Calculated results with some random noise added

Task: estimate the approximate HSE06 result for Cl occupying one O site immediately neighbouring substitutional F on the O site in monoclinic ZrO2.
Answer: energy of the +4/+2 transition above the valence band top -0.14 eV

Task: estimate the approximate HSE06 result for magnesium hopping via vacancies in Al2O3 (R-3c) (corundum, on Al's site, paired with a vacancy of Al, charge -4) (remark: 1 of the search's elastic bands or relaxations gave no result, which could hide a lower path; The guest and the vacancy have formal charges of one sign, so they may repel, and be kept together only by the definition).
Answer: long-range migration barrier (within the (0 0 1) plane) 2.03 eV

Q: What does approximate HSE06 give for a single C atom replacing O directly beside a single C atom replacing O in polar orthorhombic HfO2 (remark: the host may rearrange around C_O–C_O(+8); C_O–C_O(+8) may not be converged; the host may rearrange around C_O–C_O(+6); C_O–C_O(+6) may not be converged; a level of C_O–C_O may be missing)?
A: The +8/+6 charge-state transition energy above the VBM is 1.15 eV.

Q: What does approximate HSE06 give for substitutional Mg on the Al sublattice paired with Si on the Al site in wurtzite AlN?
A: The equilibrium binding energy at the valence band's top is 0.3 eV.

Q: What does approximate HSE06 give for the Al_C-C_i pair in diamond (remark: the host may rearrange around Al_C–C_i(-3))?
A: The ε(-2/-3) − E_V is 4.77 eV.

Q: What does approximate HSE06 give for the F_O-N_O complex in anatase TiO2 (remark: F_O–N_O(+8) may not be converged; the host may rearrange around N_O(+7); N_O(+7) may not be converged)?
A: The association energy for F_O(+1) + N_O(+7) → F_O–N_O(+8) is -1.58 eV.

Q: What does approximate HSE06 give for fluorine substituting for sulfur beside substitutional chlorine on the sulfur sublattice in bulk 2H-MoS2?
A: The binding energy for Cl_S(0) + F_S(0) → Cl_S–F_S(0) is 0.37 eV.

Task: estimate the approximate HSE06 result for the V_O-V_Zn complex in InGaZnO4 (P2/m) (an ordered alloy).
Answer: energy gain upon v_O(+2) + v_Zn(-1) → v_O–v_Zn(+1) 1.85 eV

Task: estimate the approximate r2SCAN result for Pd atom at an interstitial site carrying total charge +2 in Y3Al5O12 (garnet).
Answer: migration barrier (in all three dimensions) 0.62 eV

Task: estimate the approximate HSE06 result for P on C's site next to interstitial O in 4H-SiC (P63mc) (remark: P_C–O_i(+1) is lower with its parts further apart; at or just beyond a band edge in HSE06).
Answer: ε(+3/+1) − E_V 0.19 eV

Task: estimate the approximate HSE06 result for Ge hopping via vacancies in BAs (F-43m) (zinc-blende, on B's site, paired with a vacancy of B, charge -2).
Answer: migration enthalpy (in all three dimensions) 3.79 eV

Task: estimate the approximate HSE06 result for Mg substituting for Hf next to Si in place of one Hf atom in HfZrO4 (Pc) (an ordered alloy) (remark: some electrons of Mg_Hf–Si_Hf(-4) may be the host's own; Mg_Hf–Si_Hf(-4) may not be converged).
Answer: location of ε(-2/-4) above the valence band edge 5.58 eV

Q: What does approximate HSE06 give for Li in place of one Mg atom paired with a Na atom occupying a Mg site in rock-salt MgO?
A: The binding energy (positive if they attract) (Li_Mg(-1) + Na_Mg(-1) → Li_Mg–Na_Mg(-2)) is -0.5 eV.

Q: What does approximate r2SCAN give for H_i [-1] in WS2 (P63/mmc) (bulk 2H) (remark: r2SCAN's barrier changed by -0.10 eV from the smaller supercell to the larger, so it may not be converged in the cell's size)?
A: The migration barrier (within the (0 0 1) plane) is 0.28 eV.

Task: estimate the approximate HSE06 result for the Si_Hf-V_O complex in hafnon, HfSiO4.
Answer: binding energy for all-neutral constituents 0.36 eV

Task: estimate the approximate HSE06 result for the Y monovacancy directly beside a single O vacancy in cubic Y2O3 (Ia-3).
Answer: -2/-3 level relative to the VBM 5.71 eV

Q: What does approximate HSE06 give for a vacancy on the N sublattice with O on the N sublattice as its nearest neighbour in β-Si3N4 (remark: O_N–v_N(-2) has rearranged away from the named sites; the host may rearrange around O_N–v_N(-3))?
A: The -2/-3 level relative to the VBM is 5.04 eV.

Task: estimate the approximate HSE06 result for substitutional calcium on the lanthanum sublattice in rhombohedral LaAlO3.
Answer: E(0/-1) − E_VBM 0.06 eV

Q: What does approximate HSE06 give for C substituting for N in zinc-blende BN?
A: The ε(+1/0) measured down from the conduction band edge is 5.57 eV.

Task: estimate the approximate HSE06 result for Al replacing a Si atom next to O substituting for N in Si2N2O (Cmc21).
Answer: +1/0 charge-state transition energy above the VBM -0.22 eV

Task: estimate the approximate HSE06 result for a nearest-neighbor pair of a V_Al vacancy and a Si_Al substitution in zinc-blende AlAs (F-43m) (remark: Si_Al–v_Al can rearrange into a lower defect).
Answer: transition level for 0/-1 relative to the VBM 0.68 eV

Task: estimate the approximate HSE06 result for an interstitial H atom with a single H interstitial as its nearest neighbour in diamond cubic Si.
Answer: energy lowering upon pairing, H_i(-1) + H_i(+1) → H_i–H_i(0) 1.87 eV

Task: estimate the approximate HSE06 result for a complex of the Zn-on-Ga substitution and substitutional N on the O site at nearest-neighbour separation in beta-Ga2O3.
Answer: energy released by the reaction N_O(0) + Zn_Ga(-1) → N_O–Zn_Ga(-1) 0.04 eV

Task: estimate the approximate HSE06 result for Ta on the W sublattice directly beside P occupying one Se site in bulk 2H-WSe2.
Answer: ε(-1/-2) measured down from the conduction band edge 1.36 eV

Q: What does approximate HSE06 give for Fe on the Ga site paired with Li in place of one Ga atom in wurtzite GaN?
A: The ε(-1/-2) referenced to the valence band edge is 1.12 eV.

Task: estimate the approximate r2SCAN result for Ti on interstitial sites carrying total charge +2 in orthorhombic YF3 (unpaired electrons: 2).
Answer: migration barrier (along [0 1 0]) 1.3 eV

Q: What does approximate HSE06 give for the As_Ga-Ga_As complex in zinc-blende GaAs?
A: The ε(0/-2) referenced to the valence band edge is 0.88 eV.

Task: estimate the approximate HSE06 result for the 1NN complex of substitutional Hf on the Si site with Zr occupying one Si site in α-quartz SiO2 (P3221).
Answer: binding energy (attraction positive) for Hf_Si(0) + Zr_Si(0) → Hf_Si–Zr_Si(0) -0.03 eV